Approximate values from a learned model for known or invented materials (not calculations):

Task: estimate the ML-r²SCAN result for a-ZrO2 with a crystalline YAlC2 metal gate (remark: a learned potential made the glass; this method failed a lab check).
Answer: eWF 3.58 eV

Task: estimate the ML-r2SCAN with HSE06 band edges result for YPd3 on AlN(000-1) (remark: this method failed a lab check).
Answer: Ec − EF at the interface 2.64 eV

Q: What does ML-r2SCAN+rVV10 give for CsGdSe2(0001) in R-3m?
A: The specific surface energy is 0.49 J/m2.

Task: estimate the ML-r²SCAN result for FeAgAl2(20-1) in C2/m.
Answer: WF 4.39 eV

Q: What does ML-r²SCAN give for LiCaGe2(101) in Pnma?
A: The specific surface energy is 0.69 J/m2.

Task: estimate the ML-r2SCAN+rVV10 result for cubic KHgF3(100) on top of trigonal SiO2(10-10) (remark: this method failed a lab check).
Answer: work of separation W_sep 2.60 J/m2

Task: estimate the ML-r2SCAN+rVV10 result for double perovskite Sr2DyRuO6.
Answer: mh* 3.7 m_e

Task: estimate the ML-r2SCAN+rVV10 result for C7H12NO5P in P-1.
Answer: modulus of rigidity 7.9 GPa